Machine-learning estimates for known or invented materials:

- Ba2RaIrO6 (Fm-3m): ML-hybrid DFT (HSE06) reflectance below the gap 0.14
- ordered Ca5Sn2As0.75P5.25 (Pbam): ML-hybrid DFT (HSE06) reflectance below the gap 0.24
- Cs4K8Te9Se3 (Pbam): ML-hybrid DFT (HSE06) reflectance below the gap 0.14
- CaSn5Se6 (P3121): ML-r2SCAN and r2SCAN+rVV10 reflectance below the gap 0.39
- SbWO4Cl (P-6m2): ML-r2SCAN and HSE06 reflectance below the gap 0.12
- Sb2SeTe2 (P-1): ML-hybrid DFT (HSE06) reflectance below the gap 0.35
- ZnGaON (Pca21): ML-DFT (r2SCAN) reflectance below the gap 0.14
- Ra2Cu(SeO3)3 (P-1): ML-r2SCAN and HSE06 reflectance below the gap 0.08
- BaAg2SiSe2S2 (C2): ML-r2SCAN and r2SCAN+rVV10 reflectance below the gap 0.18
- SiTeS (Ima2): ML-hybrid DFT (HSE06) reflectance below the gap 0.15
- RbGe3TaO9 (P-6c2): ML-hybrid DFT (HSE06) reflectance below the gap 0.067
- ordered YMg1.2Zn0.8H7 (P21/c): ML-DFT (r2SCAN) reflectance below the gap 0.14
- Fe(SO3)F (P21): ML-hybrid DFT (HSE06) reflectance below the gap 0.08
- HgP2 (Pna21): ML-DFT (r2SCAN) reflectance below the gap 0.30
- CaZr(AsO4)2 (I-4m2): ML-hybrid DFT (HSE06) reflectance below the gap 0.09
- BeAlAsS (R3m): ML-DFT (r2SCAN) reflectance below the gap 0.19
- Sr2MgP2 (Cmc21): ML-r2SCAN and r2SCAN+rVV10 reflectance below the gap 0.20
- BaSnI4 (C2/m): ML-r2SCAN+rVV10 and HSE06 reflectance below the gap 0.13
- Ba2TiV2O8 (P-1): ML-r2SCAN+U and HSE06 reflectance below the gap 0.11
- HfZr2Fe3Cl18 (I-4m2): ML-r2SCAN+U+rVV10 and HSE06 reflectance below the gap 0.08
- SnFe2(P2O7)F2 (Pmmn): ML-r2SCAN+U and HSE06 reflectance below the gap 0.07
- K4Re2SCl10 (I4/mmm): ML-hybrid DFT (HSE06) reflectance below the gap 0.08
- BaLaAlRuO6 (I-4): ML-hybrid DFT (HSE06) reflectance below the gap 0.16
- In3AsO3 (R3m): ML-r2SCAN and r2SCAN+rVV10 reflectance below the gap 0.20